* Ga₂Au₄S₉ in No. 14: ML-HSE06 estimated energy band gap 1.7 eV